Note: every value here is a machine-learned estimate of the named method's result; none was calculated or measured. Some random noise has been added.

The binding energy of the complex for neutral defects (positive if bound) obtained with estimated DFT-HSE06 for a pair made of a F substitutional and a Fe substitutional in silicon-I is 2.3 eV.
Turning to Na on Si's site next to interstitial Ni in zinc-blende SiGe (F-43m, an ordered alloy), the estimated DFT-HSE06 binding energy (positive if they attract) (between neutral defects) amounts to 1.7 eV.
Estimated DFT-HSE06 stepwise interstitial binding energy for the defect in diamond-cubic Ge (Fd3̄m) made by adding the N interstitial to a vacancy with four Bi on neighbouring lattice sites (remark: all defects neutral): 1.0 eV.
Our estimated DFT-HSE06 estimate of the binding energy (positive if they attract) (between neutral defects) for Na on Ge's site next to interstitial Fe in diamond-cubic Ge (Fd-3m) is 2.3 eV.
Applied to the copper-beryllium pair (Cu_Si–Be_Si) in diamond cubic silicon (Fd-3m), estimated DFT-HSE06 gives the binding energy (positive means attraction) for neutral pair from neutral constituents as about 0.7 eV.
Estimated binding energy E_b (neutral defects, isolated defects minus complex) for a Na–Zn defect pair (Na_Ge–Zn_Ge) in zinc blende Si0.5Ge0.5 (ordered alloy) (estimated DFT-HSE06): 1.08 eV.
For the binding energy of the complex (isolated defects minus complex) for neutral defects of As on Si's site next to interstitial vanadium in diamond cubic Si (Fd-3m), estimated DFT-HSE06 yields 0.31 eV.
Entry for a substitutional Cl atom neighboring a substitutional P atom in diamond-cubic Ge (Fd-3m, #227): estimated DFT-HSE06 pairing energy (positive = bound) for neutral pair from neutral constituents = 1.5 eV.
In the estimated DFT-HSE06 description of a complex of the manganese interstitial and the sodium interstitial in diamond cubic Si, the pairing energy (positive means attraction) for neutral pair from neutral constituents is 0.7 eV.
Our estimated DFT-HSE06 estimate of the pairing energy (positive if bound) for neutral pair from neutral constituents for substitutional B neighboring substitutional Ta in Si is 1.7 eV.
Within the estimated DFT-HSE06 approximation, the binding energy (positive if they attract) (between neutral defects) for interstitial nitrogen complexed with interstitial ruthenium in zinc-blende GeSi (compositionally ordered alloy) takes the value 1.9 eV.
Note on one W atom in an interstitial position trapped by a vacancy whose nearest neighbours include four Zn in diamond cubic elemental silicon (remark: all defects neutral): incremental interstitial binding energy with estimated DFT-HSE06 is about 1.8 eV.
We consider the vacancy-centred Te3SV cluster in diamond-cubic Ge (Fd-3m), for which the estimated DFT-HSE06 vacancy-dopant cluster binding energy (amount by which the neutral cluster lies below all its isolated neutral parts) is 8.7 eV.
At the estimated DFT-HSE06 level, the binding energy E$_{b}$ for neutral defects (isolated defects minus complex) for a palladium substitutional adjacent to a vanadium interstitial in diamond-cubic Ge (Fd$\bar{3}$m, cubic) is about 2.0 eV.
Note on As on Ge's site next to interstitial Sc in zinc-blende SiGe (F-43m, an ordered alloy): complex binding energy (positive = bound) for neutral pair from neutral constituents with estimated DFT-HSE06 is 0.5 eV.
